Surrogate-model predictions

At the surrogate HSE06 level, the C_O–O_i pair in monoclinic ZrO2 (P21/c) (remark: shallow levels aren't counted) shows an E_c − ε(-4/-2) of 1.31 eV.